Surrogate-model predictions

When LiGa(111)/VH2(111) is calculated with estimated r2SCAN+rVV10, the ideal work of separation is 1.1 J/m^2.
We ran estimated r2SCAN+rVV10 on MoP(10-10)/Y3Ge4(001) and found that its ideal work of separation is 2.07 J/m^2.
We ran estimated r2SCAN+rVV10 on Pnma GeS(100) on F-43m ZrCoBi(110) and found that its ideal work of separation is 1.27 J/m^2.
When Ra(110)/Ni2Ge(001) is calculated with estimated r2SCAN+rVV10, the ideal work of separation is 2.24 J/m^2.
We ran estimated r2SCAN+rVV10 on GaAs(110)/CaTiO3(010) and found that its ideal work of separation is 0.48 J/m^2.
When Cmcm HfGe2(010) on Cmce BaSiN2(010) is calculated with estimated r2SCAN+rVV10 (remark: this method failed a lab check: work of separation), the ideal work of separation is 0.85 J/m^2.
We ran estimated r2SCAN+rVV10 on ScAl3(100)/Ti3InN(100) and found that its ideal work of separation is 3.74 J/m^2.
When P63/mcm Zr5Ge3(0001) on Pnma SnSe(100) is calculated with estimated r2SCAN+rVV10 (remark: this method failed a lab check: work of separation), the ideal work of separation is 2.16 J/m^2.